# A fitted model's guesses

formula & space group & case & functional & remark & result \\
\hline
Ni$_3$B (010) on top of Ba$_2$In$_2$O$_5$ (100) & - & - & ML-r2SCAN+rVV10 with HSE06 band edges & this method failed a lab check & electron barrier 0.73 eV \\
a-SiO$_2$-Al$_2$O$_3$-GeO$_2$ (molar ratio 53.9:19.8:26.3) & - & - & ML-r2SCAN+rVV10 & a learned potential made the glass & Young's modulus 72 GPa \\
a-ZrO$_2$-SiO$_2$-Ta$_2$O$_5$-HfO$_2$ (molar ratio 35.8:32.4:15.6:16.2) & - & - & ML-r2SCAN+rVV10 & a learned potential made the glass & formation energy -3.26 eV/atom \\
tetragonal Cu$_4$Fe$_3$Si & I4/mmm & (110) face & ML-r²SCAN & - & work function 4.61 eV \\